Estimated by a model fitted to DFT

When V2AlC(0001) [P63/mmc]/SnWO4(010) [Pnna] is calculated with estimated r2SCAN+rVV10 (remark: this method failed a lab check: work of separation), the separation work is 1.3 J/m^2.
When SrHg(110) [Pm-3m]/Pd7Se2(100) [P21/c] is calculated with estimated r2SCAN+rVV10, the separation work is 2.4 J/m^2.
When Ba2PbO4(001) [I4/mmm]/AgAlSe2(101) [I-42d] is calculated with estimated r2SCAN+rVV10, the separation work is 1.1 J/m^2.
We ran estimated r2SCAN+rVV10 on SrSi6N8(010) [Imm2]/LiF(100) [Fm-3m] and found that its separation work is 0.7 J/m^2.
When Ag(001) on WSi2(101) (molybdenum disilicide structure) is calculated with estimated r2SCAN+rVV10 (remark: this method has passed no lab check, and failed one on pairs that react), the ideal work of separation (W_sep) is 2.3 J/m^2.
We ran estimated r2SCAN+rVV10 on CuRhO2(10-14) [R-3m]/CuInO2(01-12) [R-3m] and found that its separation work is 1.2 J/m^2.
When ScAl3(110) [Pm-3m]/Ti3InN(110) [Pm-3m] is calculated with estimated r2SCAN+rVV10, the separation work is 4.3 J/m^2.
When P-6m2 MoC(10-11) on Cmcm KCuO2(110) is calculated with estimated r2SCAN+rVV10 (remark: this method failed a lab check: work of separation), the separation work is 2.5 J/m^2.